CrPd6Zn (P4/mmm)
functional: ML-r2SCAN
shear elastic modulus: 51 GPa

cubic SrTiO3(110)/rock-salt KH(100)
functional: ML-r2SCAN+rVV10 with HSE06 band edges
valence band offset ΔE_v (positive if lower in the substrate): -1.7 eV

Al(111) on SiO2(111) (α-cristobalite type)
functional: ML-r2SCAN+rVV10
remark: this method failed a lab check
interfacial work of separation: 0.6 J m⁻²

GdAsRhAuO7 (P1)
functional: ML-r2SCAN
estimated energy band gap: 0.8 eV